Surrogate-model predictions

Formula; Theory; Remark; Ideal work of separation [J m⁻²]
P-3m1 CaZn₂As₂(10-11)/Pnma BiCuS₂(001) interface; surrogate r²SCAN+rVV10; -; 0.55
P6₃/mmc Pm(0001)/Pnnm CuSe₂(101) interface; surrogate r²SCAN+rVV10; -; 3.49
P-3m1 Ti₂O(0001)/Pm-3n W(110) interface; surrogate r²SCAN+rVV10; -; 5.39
Fm-3m ThN(100)/P6/mmm YSi₂(10-10) interface; surrogate r²SCAN+rVV10; -; 1.9
P6₃/mmc Hf(10-10)/R-3m Y₂C(10-14) interface; surrogate r²SCAN+rVV10; -; 2.33
P6₃/mmc PtSn(10-11)/I4/mmm Th₂N₂Te(103) interface; surrogate r²SCAN+rVV10; this method failed a lab check: work of separation; 1.52
Al(111) on ZnTiO3(10−14) (ilmenite structure); surrogate r²SCAN+rVV10; this method failed a lab check: a work of adhesion's change between two substrates; 1.27
Pm-3m BaMoO₃(110)/P4/mmm BaNb₇O₉(001) interface; surrogate r²SCAN+rVV10; -; 1.17
P42/mnm ZnSb2O6(100) on Fm-3m SnTe(100); surrogate r²SCAN+rVV10; -; 0.86
P-6m2 TaN(11-20)/R-3m RbHoS₂(10-14) interface; surrogate r²SCAN+rVV10; this method failed a lab check: work of separation; 1.55
WSi₂(101)–Ni(001) interface; surrogate r²SCAN+rVV10; this method has passed no lab check, and failed one on pairs that react; 4.45
Fm-3m TbAs(100)/Fddd SrN₆(011) interface; surrogate r²SCAN+rVV10; this method failed a lab check: work of separation; 0.5